Crystal & Space group & Case & Method & Result \\
\hline
Sc$_2$TeO$_6$ & P321, trigonal & oxygen diffusion via vacancies, ion charge: 2, path: the easiest & ML-r²SCAN on a learned potential's paths & migration energy barrier 1.0 eV \\
Ba$_3$SnTeS$_4$ & Cmcm, orthorhombic & - & ML-r²SCAN+rVV10 & formation energy -1.8 eV/atom \\
HfZrO$_2$S$_2$ (001) & Pmma, orthorhombic & - & ML-r2SCAN & E$_{vac}$ − E$_{VBM}$ 7.0 eV \\
tetragonal CuGaTe$_2$(110)/grossite CaAl$_4$O$_7$(100) junction & - & - & ML-r²SCAN+rVV10 with HSE06 band edges & E$_v$(CuGaTe$_2$) - E$_v$(CaAl$_4$O$_7$) 3.0 eV \\